{"compound": "Zn(0001)/ML BiOCl contact", "method": "ML-r2SCAN+rVV10 with HSE06 band edges", "remark": "this method failed a lab check", "Schottky barrier Φ_n [eV]": -0.23}
{"compound": "Mg3Rh2Cu", "space_group": "Cmmm", "method": "ML-r2SCAN meta-GGA", "electron-phonon resistivity at 300 K [uOhm cm]": 5.2}
{"compound": "C", "space_group": "P63/mmc", "system": "dilute V solute", "method": "ML-r2SCAN+rVV10", "heat of solution ΔH_sol from the pure element [eV]": 4.45}
{"compound": "YTaB4", "space_group": "Pbam", "method": "ML-r2SCAN meta-GGA", "formation energy from the elements [eV per atom]": -0.74}